Compound & Symmetry & System & Theory & Remark & Result \\
\hline
CaF$_{5}$K$_{3}$ & I4/mcm, tetragonal & - & ML-r²SCAN & - & ε(0) 8 \\
Cu2TeSeO2 & Cc & - & ML-r2SCAN+rVV10 & - & conduction-band effective mass 0.8 m_0 \\
a-In$_{0.86}$La$_{0.14}$O$_{1.5}$ & - & - & ML-r2SCAN+rVV10 & a learned potential made the glass & ΔE$_{form}$ -2.1 eV per atom \\
Ag$_{7}$NbS$_{6}$ & Pc, monoclinic & S vacancy (V$_{\mathrm{S}}$), optimal growth conditions for forming the defect & ML-r2SCAN+rVV10 with HSE06 band edges & further charges may be stable & midgap formation energy 1.3 eV \\
CaF$_{7}$GaHg & P-1, triclinic & - & ML-r²SCAN & - & optical dielectric constant 2.4 \\
AgIrY$_{4}$ & F-43m, cubic & - & ML-r²SCAN & - & B$_{0}$ 68 GPa \\
AuYZn$_{2}$ & Cmcm, orthorhombic & Zn–Au exchange defect, charge: 0 & ML-r²SCAN & - & formation energy of a pair of neighbouring anti-site defects 0.5 eV \\
β-Ga$_{2}$O$_{3}$/β-AlInO$_{3}$ heterojunction, (010) orientation, at the in-plane lattice constant of β-Al$_{0.5}$In$_{0.25}$Ga$_{1.25}$O$_{3}$ & - & - & an ML model of a dielectric-dependent hybrid + spin-orbit coupling & this method failed a lab check & valence-band edge of β-Ga$_{2}$O$_{3}$ above that of β-AlInO$_{3}$ -0.1 eV \\
CuF$_{6}$KMn & P4$_{2}$/mmc, tetragonal & - & ML-HSE06 & - & estimated electronic band gap 2.6 eV \\
F-43m BN(110) on P63/m Si3N4(0001) & - & - & ML-r2SCAN+rVV10 & this method failed a lab check & interface separation energy 2.3 J m⁻² \\
NbC(100) contact to monolayer PtSe$_{2}$ & - & - & ML-r2SCAN+rVV10 & - & unrelaxed W$_{sep}$ 1.0 J m⁻² \\
Li2SiSe3 & Cmc21 & (130) surface & ML-r2SCAN+rVV10 & - & ionisation energy 5.8 eV \\